Estimates, from a fitted model

Table. ML-estimated fundamental band gap [electron-volts].
Ge<sub>0.99</sub>Sn<sub>0.01</sub>Se, 1.15
CsPrCdO3, 3.46
AgRb<sub>2</sub>ScP<sub>2</sub>O<sub>8</sub>, 4.31
MgVNiO<sub>4</sub>, 1.68
Sr₁.₉₆Ba₀.₀₄RhHfO₆ (space group C2/m), 0.93
Te<sub>0.95</sub>Al<sub>0.05</sub> (space group P3<sub>2</sub>21, #154), 0.40
Na<sub>0.075</sub>Tl<sub>0.425</sub>GePb<sub>1.75</sub>S<sub>4</sub>, 1.92
Nd3WSe6Br0.6Cl2.4, 1.67
Ge<sub>0.03</sub>TePb<sub>0.97</sub>, 0.30
TaZn<sub>0.07</sub>In<sub>0.93</sub>O<sub>4</sub>, 4.66
K<sub>6</sub>Hg<sub>3</sub>As<sub>4</sub>S<sub>12</sub>, 2.44
Os<sub>0.95</sub>Fe<sub>0.05</sub>N<sub>2</sub>, 0.95
Ti<sub>0.95</sub>Ge<sub>0.05</sub>O<sub>2</sub>, 3.25
CuWNO (space group P4/nmm), 1.13
Cs<sub>1.2</sub>K<sub>0.8</sub>ZrCl<sub>6</sub>, 4.60
CuAl0.96Ga0.04Se2, 2.63